WN(0001) on top of GaSb(111)A, fit 2
functional: ML-r2SCAN+rVV10 with HSE06 band edges
remark: this method failed a lab check
electron barrier height: 0.49 eV

Y4Al3 in P6/mmm, (10-10) surface
functional: ML-r2SCAN meta-GGA
WF: 3.13 eV

Hf in P63/mmc, dilute Ti solute
functional: ML-r2SCAN meta-GGA
E_sol relative to the pure solute element: 0.21 eV

RbCu3Sc2Mg5 in Cmcm
functional: ML-HSE06 hybrid DFT
estimated bandgap energy: 0.00 eV

LaSc2B3N in Pnma
functional: ML-r2SCAN meta-GGA
bulk modulus: 138 GPa

iridium (Ir) in Im-3m, dilute-limit Rh incorporation
functional: ML-r2SCAN meta-GGA
E_sol relative to the pure solute element: -0.07 eV

amorphous As11P16Sb8Te65
functional: ML-r2SCAN with HSE06's shift
remark: a learned potential made the glass; this method failed a lab check
estimated Tauc-plot optical bandgap: 0.57 eV

Ti3NbC4 in Cmmm, (010) slab
functional: an ML model of the study of adsorption in HSE06+D4 (starting from r2SCAN's structures)
energy change on hydrogen adsorption using the HSE06 hybrid functional with Grimme's D4 dispersion: -0.40 eV

two-layer TiCo2Se4
functional: ML-r2SCAN+rVV10
remark: this method failed a lab check
W_sep: 0.385 J/m²

SiGe(110)/TiIr3(111), fit 2
functional: ML-r2SCAN+rVV10
remark: this method failed a lab check
ideal work of separation: 4.04 J/m²

SrCa2InN in P4/mmm, (112) slab
functional: an ML model of the study of adsorption in HSE06+D4 (starting from r2SCAN's structures)
ΔE_ads(OH) at the HSE06-D4 level: -2.08 eV

Y3Au8Zn in R3m
functional: ML-r2SCAN meta-GGA
bare plasma frequency ω_pl: 3.53 eV

Nd2Co3Pd9 in Cmcm, V_Nd^{0}, Nd-rich regime
functional: ML-r2SCAN meta-GGA
E_f: 4.42 eV

Zn5Ga2Al2 in Imma
functional: ML-r2SCAN meta-GGA
direction-averaged coefficient of linear thermal expansion (CLTE) at 300 K: 22.0 10⁻⁶/K

Sn0.49Al0.32Si0.19O1.84 glass
functional: ML-r2SCAN+rVV10
remark: a learned potential made the glass
Young's modulus (Y): 122 GPa

amorphous Si60B22P18 oxide
functional: ML-r2SCAN with HSE06's shift
remark: a learned potential made the glass; this method failed a lab check
estimated Tauc-plot optical bandgap: 7.92 eV

NiAl(110) on top of Si(100)
functional: ML-r2SCAN+rVV10 with HSE06 band edges
remark: this method failed a lab check
electron barrier height: 0.53 eV

stack with a mixed oxide of samarium (75%) and strontium (25%) between amorphous SiO2 and amorphous HfO2
functional: ML-r2SCAN meta-GGA
remark: a learned potential made the glass; this method failed a lab check; the HfO2 is largely crystalline
V_th shift: -0.714 V

La2Pd6Al in R-3m, (01-18) surface
functional: ML-r2SCAN meta-GGA
WF: 3.60 eV

ordered Ge0.25Si0.75C in Pmn21, Ge vacancy migration, ion charge: 3, path: the easiest
functional: ML-r2SCAN on a learned potential's paths
migration barrier E_m: 2.79 eV

SrFe2O2 in I41/amd
functional: ML-r2SCAN meta-GGA
electron effective mass: 0.63 m0

Si0.7Sc0.3O1.85 glass
functional: an ML model of a learned potential
density (d): 2.56 g/cm³

LaRh(BO3)2 in P21
functional: ML-HSE06 hybrid DFT
estimated bandgap energy: 3.31 eV

Al0.66Si0.24Sc0.1O1.62 glass
functional: an ML model of a learned potential
density (d): 2.82 g/cm³

CaIn2SnN4 in Pmn21, (110) surface
functional: ML-r2SCAN+rVV10
VBM depth below vacuum: 4.51 eV

Ca2Mg2AuP3 in P63/mmc, at 300 K
functional: ML-r2SCAN meta-GGA
isotopically pure lattice thermal conductivity: 3.20 W/(m·K)

silver arsenide (Ag3As) in Pmmn
functional: ML-r2SCAN meta-GGA
remark: without LO-TO splitting
highest phonon wavenumber at q = 0 (without LO–TO splitting): 161 cm^-1

amorphous Se54Al39Ta7 oxide
functional: ML-r2SCAN meta-GGA
remark: a learned potential made the glass
formation energy: -2.22 eV/atom

InAlP (In content 62.5%)/Al0.625Ga0.375As0.8125Sb0.1875 on Si(110)
functional: ML-HSE06+SOC
remark: this method failed a lab check
conduction band offset ΔE_c (positive if lower in In0.625Al0.375P): 0.00 eV

Zr0.42Mg0.3Hf0.28O1.7 glass
functional: ML-r2SCAN+rVV10
remark: a learned potential made the glass
mass per unit volume: 6.22 g/cm³

KAuCd3 in Cmcm, V_Cd^{0}, Cd-rich regime
functional: ML-r2SCAN meta-GGA
E_f: 0.61 eV

NbNi9In2 in P4/mmm
functional: ML-r2SCAN meta-GGA
estimated bandgap energy: 0.00 eV